Approximate values: calculated results with some random noise added.

The metastable E_CBM - E(−1/−2) obtained with approximate HSE06 for an Y–La defect pair (YHf–LaHf) in monoclinic hafnium oxide is about 4.94 eV.
When the MoO3(100) (Pnma)/ZnS(110) (F-43m) heterojunction is treated with approximate r²SCAN+rVV10 with HSE06 band edges, the VBO (film relative to the substrate) is about -2.61 eV.
For reference, the approximate r²SCAN+rVV10 with HSE06 band edges VBO (film relative to the substrate) for the AlP(110) (F-43m)/GeTe(100) (Fm-3m) heterojunction is -1.98 eV.
Next is Zn substituting for Al, Ga or In at the In0.5Al0.5P/In0.5Ga0.5P(001) interface (2D concentration of 1.55×10¹⁴ atoms per cm²), where approximate r²SCAN puts the ΔE for solute transfer (bulk In0.5Ga0.5P → bulk In0.5Al0.5P) at about 0.10 eV.
Property: E(+6/+4) - E_VBM; system: a vacancy–N defect pair (VO–NO) in cubic scandium oxide (remark: N_O–v_O(+6) may not be converged); approximate HSE06 value: about 0.7 eV.
Checked the approximate HSE06 + SOC CBO (second layer relative to the first layer) for In0.125Al0.875P/GaP on Al0.8125Ga0.1875P(001) and got 0.31 eV.
Approximate HSE06 | a H–Hf defect pair (H(i)–Hf(Al)) in α-alumina (R-3c) | E(−1/−2) - E_VBM | 8.3 eV
Entry for Ir Σ11(113) GB + Si_i (site 1) + H_Ir (tight site): approximate r²SCAN ΔE_seg per defect = -0.18 eV.
Method: approximate HSE06; property: E_seg (relative to bulk Si0.75Ge0.25); structure: N in place of Ge or Si at the interface of Si0.75Ge0.25 on Si(001) (1.69×10¹⁴ per cm²) (remark: another sort of site lies lower; the alloy is an ordered stand-in; a nearly equal site gives another shift); value: -0.05 eV.
The approximate r²SCAN result for the upper bound for the barrier height of long-range 3-D migration of H migration by the interstitial mechanism in AlN (P63mc, wurtzite, charge +1) is about 1.0 eV.
Note that the approximate HSE06 metastable E(0/−1) - E_VBM for C on As's site next to a vacancy of As in zinc-blende GaAs (F-43m) is 1.20 eV.
